Surrogate-model predictions

Fm-3m Ag(111) on P-4m2 InGaAs2(100) [zincblende (110)] / estimated r2SCAN+rVV10 (remark: this method failed a lab check: work of separation) / ideal work of separation (W_sep): 1.18 J/m2
ScS(100)/HfGe₂(010) stack / estimated r2SCAN+rVV10 / ideal work of separation (W_sep): 2.49 J/m2
MgPd(100)/MgSb₂O₆(100) stack / estimated r2SCAN+rVV10 (remark: this method failed a lab check: work of separation) / ideal work of separation (W_sep): 2.6 J/m2
InGaSb₂(112) [zincblende (110)]/ZrSiO₄(110) stack / estimated r2SCAN+rVV10 / ideal work of separation (W_sep): 0.42 J/m2
HoNiSb(110)/CuInO₂(011̄2) stack / estimated r2SCAN+rVV10 / ideal work of separation (W_sep): 1.87 J/m2
Fm-3m LaMg3(110) on P21/c Ba2TiO4(10-1) / estimated r2SCAN+rVV10 (remark: this method failed a lab check: work of separation) / ideal work of separation (W_sep): 1.3 J/m2
PbSe(100)/BaMg₂As₂(101̄1) stack / estimated r2SCAN+rVV10 / ideal work of separation (W_sep): 0.78 J/m2
TiSi₂(001) (Cmcm)/P(010) stack / estimated r2SCAN+rVV10 (remark: this method failed a lab check: work of separation) / ideal work of separation (W_sep): 0.73 J/m2
ZnGa₂S₄(100)/AlN(101̄0) stack / estimated r2SCAN+rVV10 / ideal work of separation (W_sep): 0.5 J/m2
Ir(111) on ZrN(001) (rock salt structure) / estimated r2SCAN+rVV10 (remark: this method has passed no lab check, and failed one on pairs that react) / separation work: 3.76 J/m2
Fddd TiSi2(001) on P63/mmc Dy(0001) / estimated r2SCAN+rVV10 / ideal work of separation (W_sep): 3.02 J/m2
LaLuO₃(100)/Ge₃N₄(101̄0) stack / estimated r2SCAN+rVV10 / ideal work of separation (W_sep): 2.3 J/m2
Pt(100)/Ag₂BaGeS₄(110) stack / estimated r2SCAN+rVV10 (remark: this method failed a lab check: work of separation) / ideal work of separation (W_sep): 1.86 J/m2
TaN(112̄0) (P6̄m2)/RuP₂(010) stack / estimated r2SCAN+rVV10 (remark: this method failed a lab check: work of separation) / ideal work of separation (W_sep): 3.69 J/m2
Cu₃Au(110)/hexagonal GaN(112̄0) stack / estimated r2SCAN+rVV10 (remark: this method failed a lab check: work of separation) / ideal work of separation (W_sep): 1.8 J/m2
Ge₄As₂Te₇(0001)/CaCN₂(011̄2) stack / estimated r2SCAN+rVV10 / ideal work of separation (W_sep): 0.35 J/m2
Na(110)/MoC(112̄0) stack / estimated r2SCAN+rVV10 / ideal work of separation (W_sep): 1.46 J/m2
rhombohedral MoS₂(0001)/NaScO₂(0001) stack / estimated r2SCAN+rVV10 / ideal work of separation (W_sep): 0.42 J/m2
HfGe₂(001)/In(001) stack / estimated r2SCAN+rVV10 / ideal work of separation (W_sep): 1.31 J/m2
PtGe₂(110)/PtS₂(0001) stack / estimated r2SCAN+rVV10 (remark: this method failed a lab check: work of separation) / ideal work of separation (W_sep): 0.43 J/m2
PdGa(110)/GaAs(110) stack / estimated r2SCAN+rVV10 (remark: this method failed a lab check: work of separation) / ideal work of separation (W_sep): 1.46 J/m2
CaCl₂(100)/BaHCl(001) stack / estimated r2SCAN+rVV10 / ideal work of separation (W_sep): 0.23 J/m2
ZrSi(010)/Pd₄S(001) stack / estimated r2SCAN+rVV10 / ideal work of separation (W_sep): 3.95 J/m2
BaSb₂O₆(112̄0)/K₂PtS₂(011) stack / estimated r2SCAN+rVV10 / ideal work of separation (W_sep): 0.66 J/m2
PtIn₂(110)/NaO(101̄0) stack / estimated r2SCAN+rVV10 (remark: this method failed a lab check: work of separation) / ideal work of separation (W_sep): 1.09 J/m2
P-4m2 AlGaAs2(001) [zincblende (100)] on Cmc21 Ca3Ti2O7(100) / estimated r2SCAN+rVV10 / ideal work of separation (W_sep): 1.24 J/m2
TaSb₂(101̄)/NbAu₂(101̄0) stack / estimated r2SCAN+rVV10 / ideal work of separation (W_sep): 2.83 J/m2
NiS(112̄0)/NdCd(100) stack / estimated r2SCAN+rVV10 / ideal work of separation (W_sep): 3.62 J/m2
TiSi(210)/Pt₂Ge(101̄0) stack / estimated r2SCAN+rVV10 / ideal work of separation (W_sep): 3.27 J/m2
IrP₃(100)/Cu₃TaS₄(100) stack / estimated r2SCAN+rVV10 / ideal work of separation (W_sep): 0.8 J/m2
LaGa₂(0001)/Tl₂O(0001) stack / estimated r2SCAN+rVV10 (remark: this method failed a lab check: work of separation) / ideal work of separation (W_sep): 1.2 J/m2
CaCd₂P₂(101̄1)/Ag₂ZnSiS₄(010) stack / estimated r2SCAN+rVV10 / ideal work of separation (W_sep): 0.61 J/m2